Properties predicted by machine learning for possibly hypothetical materials:

With ML-r²SCAN+rVV10 with HSE06 band edges, we obtain for the tetragonal MnAl(201)/cubic ScAuSn(110) interface (remark: this method failed a lab check) a Schottky barrier Φn of 0.22 eV.

With ML-r²SCAN+rVV10, we obtain for KPt2In2 in I4/mmm a predicted VBM–CBM gap of 0.00 eV.

Calculations on IrSi3 in R-3m with ML-DFT-r2SCAN yield a predicted VBM–CBM gap of 0.00 eV.

Calculations on interstitial nitrogen (N(i)) diffusion in Sc3InN in Pm-3m (path: the easiest) with ML-r²SCAN on a learned potential's paths yield an activation barrier for hopping of 1.86 eV.

Calculations on LaInB12 in Fm-3m with ML-DFT-PBEsol yield a compression modulus of 163 GPa.

With ML-r²SCAN+U, we obtain for La3Y2Co5AsO18 in P42nm (remark: without LO-TO splitting) a top zone-centre optical mode of 702 cm⁻¹.

With ML-DFT-HSE06, we obtain for LaYO2(SnN2) in P3m1 a high-frequency dielectric constant ε∞ of 5.20.

Calculations on the 4H-SiC–a-Rh0.7Tc0.3O1.65 interface with ML-r²SCAN with hybrid band edges (remark: a learned potential made the glass; this method failed a lab check) yield a conduction band step from the semiconductor to the insulator of -0.24 eV.

Calculations on Na4Mn4(C2O4)3F6 in P-1 with ML-DFT-r2SCAN yield an enthalpy of formation of -2.05 eV/atom.

Calculations on Y2AlCdGeF7 in Pc with ML-DFT-r2SCAN (remark: without LO-TO splitting) yield a top zone-centre optical mode of 546 cm⁻¹.

Calculations on Zn3ZrTi2N6 in P31m with ML-DFT-r2SCAN yield an enthalpy of formation of -1.05 eV/atom.

Calculations on HfU2N3 in I4/mmm with ML-DFT-r2SCAN yield a room-temperature resistivity of 28.9 micro-ohm cm.

With ML-DFT-r2SCAN, we obtain for crystalline V3Hf on amorphous Al2O3 (remark: a learned potential made the glass; this method failed a lab check) a gate electrode EWF of 3.57 eV.

Calculations on the cubic HfC(100)/tetragonal Ba4As2O(101) interface, coincidence cell 2 with ML-r²SCAN+rVV10 with HSE06 band edges (remark: this method failed a lab check) yield a Schottky barrier Φn of 0.69 eV.

With ML-DFT-r2SCAN, we obtain for the (110) surface of MoTa3Os4 in I4/mmm an electron work function of 4.49 eV.

With ML-r²SCAN+rVV10, we obtain for Li2Ge4S9 in Imm2 (at 300 K) a lattice thermal conductivity without isotope scattering of 5.3 W/(m·K).

Calculations on LaAl0.75In0.25O3/CaZr0.75Sn0.25O3 on SrTiO3(001) with an ML model of a dielectric-dependent hybrid with spin–orbit coupling (remark: this method failed a lab check) yield a valence band step from the second layer to the first layer of 0.44 eV.

With ML-DFT-r2SCAN, we obtain for VCr2SiB5 in Pmm2 a Drude plasma energy ħΩ_p of 2.41 eV.

Calculations on Cu3Au(111) bonded to ZrC(001) (rock salt type) with ML-r²SCAN+rVV10 (remark: this method failed a lab check) yield an interface separation energy of 2.30 J/m^2.

Calculations on a-S-Te-Sb (29 at.% Te and 11 at.% Sb, balance S) with ML-r²SCAN+D3 (remark: a learned potential made the glass) yield a ΔE_form of 0.03 eV/atom.

Calculations on largely disordered Zn3Al on amorphous ZrO2 with ML-DFT-r2SCAN (remark: a learned potential made the glass) yield a work of separation with slabs frozen at the interface geometry of 1.60 J/m^2.

With ML-r²SCAN+rVV10, we obtain for a (100)-oriented Mg(TiO3)2·2H2O surface in P21/c (from the bulk band edges) a VBM depth below vacuum of 7.07 eV.

With ML-r²SCAN+rVV10 with HSE06 band edges, we obtain for R-3c AlF3(10-14) on Fd-3m Si(100) a valence band step from the substrate to the film of -7.14 eV.

Calculations on the TaN(10-10) (P-6m2)/cubic KMgF3(100) interface with ML-r²SCAN+rVV10 with HSE06 band edges (remark: this method failed a lab check) yield a Schottky barrier Φn of 4.80 eV.

Calculations on 1L GeS/Cu(111) with ML-r²SCAN+rVV10 yield an unrelaxed interfacial cleavage energy of 1.14 J/m^2.

Calculations on YbPt3 in Pm-3m with ML-DFT-r2SCAN yield an enthalpy of formation of -0.90 eV/atom.

Calculations on crystalline Al3Pt on amorphous HfO2 with ML-DFT-r2SCAN (remark: a learned potential made the glass; this method failed a lab check) yield a gate electrode EWF of 3.51 eV.

With ML-DFT-r2SCAN, we obtain for Na7(CS)Br6 in Cm an enthalpy of formation of -1.47 eV/atom.

With ML-DFT-r2SCAN, we obtain for amorphous W-Pd-Ir alloy (36 at.% Pd and 5 at.% Ir, balance W) (remark: a learned potential made the glass) a gravimetric density of 16.07 g/cc.

Calculations on SnPN2O5F7 in Pnma with ML-DFT-r2SCAN yield an electron effective mass m* of 14.2 mₑ.

Calculations on antisite selenium on the tellurium sublattice (Se(Te)) in TeSeO5 in P-1 with ML-r²SCAN with HSE06 band edges (remark: further charges may be stable) yield a (1+/0) thermodynamic transition level above the valence band edge of 0.98 eV.

Calculations on a crystalline TaTiN2 electrode on a-HfO2, with 7 interfacial O atoms per nm² with ML-DFT-r2SCAN (remark: a learned potential made the glass; this method failed a lab check) yield a gate electrode EWF of 5.18 eV.